compound; space group; functional; result
Ca-Ir-Ga compound Ca2IrGa12; P4/mmm, no. 123; ML-r2SCAN; cohesion energy 3.4 eV atom⁻¹
Pt6Ba2GeSb; R-3m, no. 166; ML-r2SCAN; reflectance at a wavelength of 450 nm 49 %
Cs4Li2Hf3Cl18; Fm-3m; ML-r2SCAN+U+rVV10; F_vib including zero-point energy at 1000 K -447 meV per atom
Y-Sc-Ag compound Y2ScAg; P4/mmm, no. 123; ML-r2SCAN; elastic stiffness C66 28 GPa